Estimates, from a fitted model

Columns: ML-estimated elastic constant C33 [GPa]; ML-estimated volume per atom [Å³]; ML-estimated thermal conductivity κ [W/(m K)]
CdEr3P3S13, 73 22.5 1.3
P4/nmm BaBr0.95I0.05F, 49.9 25.5 1.4
V0.53Ti0.47B1.97, 479 8.16 75
Sr3La2I3F9, 44.5 20.5 1.6
Ba0.686Ca0.294Co0.01Sr0.01CO3, 80 13.78 1.6
CdTm3Ca3Cl3O7, 124 16.59 2.4
Nb7LaS19, 114 20.4 1.4
TeS, 78 27.7 1.9
F2, 11.0 15.15 2.3
Ga4Ce, 124 20.3 17
AlMo5Ge2, 385 14.89 14
BiCuSeO3, 110 15.32 1.0
FeAsS4, 65 20.1 4.0
I4/mcm Ni3Pt5, 310 13.65 68
RhGa5Y, 189 17.84 34
HfO3, 218 11.40 6.4
P6/mmm Zn4AlLa, 143 18.93 22
Be2GeSe4, 94 20.6 5.4
ZnC0.92Ir0.08S3, 42.3 21.1 1.7
CuSr3H2O5, 116 12.82 2.3
SrCa2NF3, 135 16.51 2.5
In0.3Sc0.7N, 371 11.66 7.7